Calculated results with some random noise added

According to approximate HSE06 hybrid DFT, the H–F complex (H_i–F_i) in InGaZnO4 (P2/m, No. 10) (compositionally ordered alloy) (remark: F_i can rearrange into a lower defect) has a binding energy (positive if they attract) (between neutral defects) of 2.6 eV.
At the approximate HSE06 hybrid DFT level, the Re–N complex (ReW–NSe) in 2H-WSe2 (remark: at or just beyond a band edge in HSE06) shows a transition level above valence band (+1/0) of -0.29 eV.
According to approximate r2SCAN meta-GGA, v_Zr-mediated Sr_Zr diffusion in ZrO2 (P2_1/c, No. 14) (monoclinic, charge state -6) (remark: The guest and the vacancy have formal charges of one sign, so they may repel, and be kept together only by the definition) has a migration barrier (along [0 1 0]) of 3.22 eV.
At the approximate HSE06 hybrid DFT level, the Zn–La complex (ZnAl–LaAl) in sapphire (Al2O3) (remark: the host may rearrange around La_Al–Zn_Al(+2)) shows a transition level above valence band (+2/+1) of 0.11 eV.
According to approximate HSE06 hybrid DFT, the Nb–Al complex (NbTi–AlTi) in anatase TiO2 has a binding energy (positive if they attract) (Al_Ti(-1) + Nb_Ti(+1) → Al_Ti–Nb_Ti(0)) of -0.11 eV.
At the approximate HSE06 hybrid DFT level, the vacancy–Al complex (VO–AlLa) in hexagonal La2O3 (P-3m1, No. 164) shows a transition level above valence band (+1/0) of 3.9 eV.
At the approximate HSE06 hybrid DFT level, Li on Al's site next to a vacancy of N in wurtzite AlN (P63mc) shows a binding energy (positive if they attract) (Li_Al(-1) + v_N(+1) → Li_Al–v_N(0)) of 2.13 eV.
According to approximate HSE06 hybrid DFT, the Sc–P complex (ScSi–PSi) in 4H-SiC has a binding energy (positive if they attract) (Fermi level at mid-gap) of 0.64 eV.
According to approximate r2SCAN meta-GGA, migration of the Ti interstitial in SnO2 (P4_2/mnm, No. 136) (rutile, charge state +4) (remark: The lowest form's or the saddle's largest moves, in the smaller cell and then in HSE06, add up to over 0.8 Å, so HSE06's value is less sure) has a migration barrier (along [0 0 1]) of 0.96 eV.
At the approximate HSE06 hybrid DFT level, Si on In's site next to Zn on Ga's site in CuAu-I ordered InGaAs2 (P-4m2) (an ordered alloy) shows a binding energy (positive if they attract) (between neutral defects) of 0.83 eV.
At the approximate HSE06 hybrid DFT level, the N–N complex (NO–NO) in cubic Sc2O3 (Ia-3, No. 206) shows a transition level above valence band (+2/+1) of 2.81 eV.
According to approximate r2SCAN meta-GGA, vanadium migration by the interstitial mechanism in MgO (Fm-3m) (rock-salt, charge +3, unpaired electrons: 2) (remark: In r2SCAN a form with the displaced host atom further from the guest, or the host further rearranged, lies up to 0.7 eV below the lowest compact form) has a migration barrier (in all three dimensions) of 0.96 eV.
According to approximate HSE06 hybrid DFT, the B–Al complex (BN–AlB) in hexagonal BN has a transition level above valence band (+2/+1) of 0.94 eV.
According to approximate HSE06 hybrid DFT, the Zn–Zn complex (ZnCu–ZnCu) in Cu2O (Pn-3m, No. 224) has a binding energy (positive if they attract) (between neutral defects) of 0.97 eV.
At the approximate HSE06 hybrid DFT level, N on O's site next to Si on Hf's site in monoclinic HfO2 (P21/c) shows a transition level above valence band (+3/+2) of 1.81 eV.
According to approximate HSE06 hybrid DFT, Mg on In's site next to Zn on In's site in bixbyite In2O3 (Ia-3) has a binding energy (positive if they attract) (Mg_In(-1) + Zn_In(-1) → Mg_In–Zn_In(-2)) of -0.28 eV.